Rough figures, taken from calculations and perturbed at random

Task: estimate the approximate HSE06 result for a strontium dopant on a hafnium site complexed with the oxygen vacancy in ordered Hf<sub>0.5</sub>Zr<sub>0.5</sub>O<sub>2</sub> in Pc (an ordered alloy).
Answer: binding energy E<sub>b</sub> (neutral pair from neutral constituents, isolated defects minus complex) 6.51 eV